Estimated by a model fitted to DFT

[estimated r2SCAN+rVV10] P63/mmc BaAgP(0001) on P21 Te2O5(100): work of interfacial separation = 2.26 J/m²
[estimated r2SCAN+rVV10] tantalum(110)/lanthanum oxyorthosilicate (−101) (remark: this method failed a lab check: a work of adhesion's change between two substrates): work of separation (WoS) = 1.58 J/m²
[estimated r2SCAN+rVV10] C2/c Cu6Sn5(100) on P-4m2 AlInP2(100) [zincblende (110)] (remark: this method failed a lab check: work of separation): work of interfacial separation = 1.24 J/m²
[estimated r2SCAN+rVV10] tetragonal NbPd3(101) deposited on β-Co(110): work of interfacial separation = 5.13 J/m²
[estimated r2SCAN+rVV10] P63/mmc Mg(10-11) on Fm-3m PbSe(100) (remark: this method failed a lab check: work of separation): work of interfacial separation = 0.99 J/m²
[estimated r2SCAN+rVV10] CuZn(110)/sodium oxide (110) (remark: this method failed a lab check: a work of adhesion's change between two substrates): work of separation (WoS) = 1.38 J/m²
[estimated r2SCAN+rVV10] B1 lanthanum bismuthide (100) deposited on cubic bismuth orthosilicate (100) (remark: this method failed a lab check: work of separation): work of interfacial separation = 1.57 J/m²
[estimated r2SCAN+rVV10] NiAs-type rhodium monotelluride (10-11) deposited on orthorhombic molybdenum diphosphide (111): work of interfacial separation = 2.18 J/m²
[estimated r2SCAN+rVV10] Fm-3m Th(111) on Pm-3m ScPt(111): work of interfacial separation = 2.97 J/m²
[estimated r2SCAN+rVV10] Fd-3m Bi2Sn2O7(110) on Fd-3m MgSc2S4(110): work of interfacial separation = 1.27 J/m²
[estimated r2SCAN+rVV10] tetragonal Zr3Te(110) deposited on orthorhombic nickel germanide (001): work of interfacial separation = 4.16 J/m²
[estimated r2SCAN+rVV10] cubic gallium phosphide (110) deposited on rhombohedral copper aluminum oxide (01-12): work of interfacial separation = 0.52 J/m²
[estimated r2SCAN+rVV10] tantalum nitride (10-11) (P-6m2) deposited on rhombohedral NaTmS2(10-14) (remark: this method failed a lab check: work of separation): work of interfacial separation = 2.26 J/m²
[estimated r2SCAN+rVV10] I41/amd Sn(110) on P6/mmm SrPd5(11-21): work of interfacial separation = 2.82 J/m²
[estimated r2SCAN+rVV10] orthorhombic lanthanum scandate (100) deposited on cubic manganese sulfide (100): work of interfacial separation = 0.96 J/m²
[estimated r2SCAN+rVV10] Fm-3m LaS(100) on Fm-3m Fe3Si(111): work of interfacial separation = 1.82 J/m²
[estimated r2SCAN+rVV10] P4/mmm FePt(001) on Im-3m Nb(110): work of interfacial separation = 5.51 J/m²
[estimated r2SCAN+rVV10] monoclinic gallium oxide (100) deposited on tetragonal silver gallium sulfide (101): work of interfacial separation = 0.42 J/m²
[estimated r2SCAN+rVV10] α-GaF3(0001) deposited on orthorhombic RbO(011): work of interfacial separation = 0.73 J/m²
[estimated r2SCAN+rVV10] Pnma CaTiO3(100) on F-43m ScPtSb(110): work of interfacial separation = 1.2 J/m²
[estimated r2SCAN+rVV10] orthorhombic strontium zinc oxide (001) deposited on orthorhombic ruthenium diphosphide (010): work of interfacial separation = 1.54 J/m²
[estimated r2SCAN+rVV10] cubic HoTl(111) deposited on orthorhombic distrontium germanide (010) (remark: this method failed a lab check: work of separation): work of interfacial separation = 1.48 J/m²
[estimated r2SCAN+rVV10] cubic LaRu2(110) deposited on hexagonal zirconium(0001): work of interfacial separation = 4.17 J/m²
[estimated r2SCAN+rVV10] ε-Cu15Si4(110) deposited on cubic ErAuSn(110) (remark: this method failed a lab check: work of separation): work of interfacial separation = 2.59 J/m²
[estimated r2SCAN+rVV10] zinc(0001)/MgB-ended magnesium diboride (10−14) (remark: this method has passed no lab check, and failed one on pairs that react): work of separation (WoS) = 1.71 J/m²
[estimated r2SCAN+rVV10] trigonal palladium thiophosphate (0001) deposited on rhombohedral Ba2NF(01-12): work of interfacial separation = 1.16 J/m²
[estimated r2SCAN+rVV10] cubic strontium titanate (100) deposited on orthorhombic calcium titanate (001): work of interfacial separation = 1.18 J/m²
[estimated r2SCAN+rVV10] rutile-type ruthenium dioxide (110) deposited on tetragonal tungsten monoboride (001): work of interfacial separation = 2.25 J/m²
[estimated r2SCAN+rVV10] P-3m1 Ta2C(0001) on P-62m CaAgAs(10-10) (remark: this method failed a lab check: work of separation): work of interfacial separation = 3.15 J/m²
[estimated r2SCAN+rVV10] β-DyH2(110) deposited on monoclinic indium tantalate (110) (remark: this method failed a lab check: work of separation): work of interfacial separation = 2.66 J/m²
[estimated r2SCAN+rVV10] full-Heusler Co2MnAl(111) deposited on cubic ruthenium aluminide (110): work of interfacial separation = 4.32 J/m²
[estimated r2SCAN+rVV10] orthorhombic strontium pyrotantalate (010) deposited on orthorhombic calcium zirconate (010): work of interfacial separation = 1.29 J/m²